Neural-network predictions for materials that may not exist (not simulated directly)

We ran an ML model of a dielectric-dependent hybrid with spin–orbit coupling on the Sr0.5Ca0.5ZrO3–NaSbO3 heterointerface grown on SrZr0.5Hf0.5O3(001) (remark: this method failed a lab check) and found that its band offset CBM(second layer) − CBM(first layer) is -3.41 eV.
When the AgNbO3–K0.5Ag0.5TaO3 heterointerface grown on Ba0.5Sr0.5TiO3(001) is calculated with an ML model of a dielectric-dependent hybrid with spin–orbit coupling (remark: this method failed a lab check), the band offset CBM(second layer) − CBM(first layer) is 0.71 eV.
When the Sr0.5Pb0.5HfO3–LaAl0.5Y0.5O3 heterointerface grown on SrZr0.5Hf0.5O3(001) is calculated with an ML model of a dielectric-dependent hybrid with spin–orbit coupling (remark: this method failed a lab check), the band offset CBM(second layer) − CBM(first layer) is 1.65 eV.
We ran an ML model of a dielectric-dependent hybrid with spin–orbit coupling on the BaZr0.25Ge0.75O3–SrSn0.5Ti0.5O3 heterointerface grown on BaSnO3(001) (remark: this method failed a lab check) and found that its band offset CBM(second layer) − CBM(first layer) is 1.26 eV.
We ran an ML model of a dielectric-dependent hybrid with spin–orbit coupling on the AgNbO3–AgSbO3 heterointerface grown on AgNbO3(001) (remark: this method failed a lab check) and found that its band offset CBM(second layer) − CBM(first layer) is -1.44 eV.
When the BaZr0.25Ti0.75O3–Ba0.5Pb0.5TiO3 heterointerface grown on NdGaO3(001) is calculated with an ML model of a dielectric-dependent hybrid with spin–orbit coupling (remark: this method failed a lab check), the band offset CBM(second layer) − CBM(first layer) is 0.01 eV.
When the Ba0.5Sr0.5ZrO3–KNbO3 heterointerface grown on YInO3(001) is calculated with an ML model of a dielectric-dependent hybrid with spin–orbit coupling (remark: this method failed a lab check), the band offset CBM(second layer) − CBM(first layer) is -2.21 eV.
We ran an ML model of a dielectric-dependent hybrid with spin–orbit coupling on the SrHfO3–LaScO3 heterointerface grown on BiScO3(001) (remark: this method failed a lab check) and found that its band offset CBM(second layer) − CBM(first layer) is 0.30 eV.
When the Ba0.5Pb0.5ZrO3–SrTi0.75Ge0.25O3 heterointerface grown on SrTiO3(001) is calculated with an ML model of a dielectric-dependent hybrid with spin–orbit coupling (remark: this method failed a lab check), the band offset CBM(second layer) − CBM(first layer) is -0.86 eV.
We ran an ML model of a dielectric-dependent hybrid with spin–orbit coupling on the Sr0.5Pb0.5Sn0.5Ti0.5O3–BiLuO3 heterointerface grown on BaSnO3(001) (remark: this method failed a lab check) and found that its band offset CBM(second layer) − CBM(first layer) is 0.27 eV.
We ran an ML model of a dielectric-dependent hybrid with spin–orbit coupling on PbTiO3/Ca0.5Pb0.5Hf0.25Ge0.75O3 on SrTiO3(001) (remark: this method failed a lab check) and found that its band offset CBM(second layer) − CBM(first layer) is 1.07 eV.
We ran an ML model of a dielectric-dependent hybrid with spin–orbit coupling on Ba0.5Sr0.5ZrO3/LaAl0.5Y0.5O3 on KTaO3(001) (remark: this method failed a lab check) and found that its band offset CBM(second layer) − CBM(first layer) is 1.63 eV.
When KNbO3/LaLuO3 on Sr0.5Pb0.5Zr0.75Ti0.25O3(001) is calculated with an ML model of a dielectric-dependent hybrid with spin–orbit coupling (remark: this method failed a lab check), the band offset CBM(second layer) − CBM(first layer) is 3.94 eV.
We ran an ML model of a dielectric-dependent hybrid with spin–orbit coupling on β-Al1.25Ga0.75O3/β-Al0.75In0.25GaO3 on β-In2O3(010) (remark: this method failed a lab check) and found that its band offset CBM(second layer) − CBM(first layer) is -0.55 eV.
When the β-AlGaO3–β-Al0.75In0.5Ga0.75O3 heterointerface grown on β-Al0.5Ga1.5O3(−201) is calculated with an ML model of a dielectric-dependent hybrid with spin–orbit coupling (remark: this method failed a lab check), the band offset CBM(second layer) − CBM(first layer) is -0.74 eV.
We ran an ML model of a dielectric-dependent hybrid with spin–orbit coupling on YInO3/KTa0.75Nb0.25O3 on Ca0.5Pb0.5HfO3(001) (remark: this method failed a lab check) and found that its band offset CBM(second layer) − CBM(first layer) is -1.47 eV.